Surrogate-model predictions for real and hypothetical materials

Ta(100) [Im-3m] on BeTe(111)A [F-43m], coincidence cell 4 was studied in ML-r²SCAN+rVV10 with HSE06 band edges (remark: this method failed a lab check), where its n-type SBH equals 1.11 eV.
Within ML-r2SCAN, a neutral Ir-site vacancy (VIr) in tetragonal samarium iridium silicide (SmIr2Si2) in No. 129 (Ir-rich) is found to have a ΔEf of 2.30 eV.